Estimates, from a fitted model

ML-estimated lattice part of the thermal conductivity [W/(m K)]:
aluminum gallium arsenide Al0.42Ga0.58As: 24.0
Nb0.85Co0.5SbRh0.5: 3.63
AlGaTe2: 2.55
YbCuSn: 4.08
triclinic CaGe7As10 (space group P1, triclinic): 1.99
niobium nickel phosphide NbNi2P2: 6.3
niobium cobalt rhodium antimonide Nb0.86Co0.98Rh0.02Sb: 4.32
barium indium antimonide Ba5In2Sb6: 0.72
Rb6GaN3 (space group P21/m): 0.88
lanthanum indium antimonide LaInSb2: 1.88
tetragonal copper indium aluminum selenide CuIn0.3Al0.7Se2 (space group I-42d, tetragonal): 3.22
tetragonal Pr-Co-Ni-Bi compound PrCo0.553Ni0.237Bi1.98 (space group P4/nmm, tetragonal): 1.30
ZrCo0.93SbIr0.07: 11.0
Y-Cu-Ti compound Y15Cu50Ti35: 4.91
NdCu4As2: 1.80
GePt2Ti: 1.63
Sb2ScSe: 2.76
YbFe1.8Si2Ni0.2: 6.6
FeC: 38.9
barium tin oxide Ba0.78Sn0.22O: 1.34
GeY3SbTe7: 0.70
LiP2Rh2: 7.4
lanthanum iron zinc antimonide La0.89Fe3.6Zn0.4Sb12.02: 1.47
Cd2ZnBaGeSb4: 0.73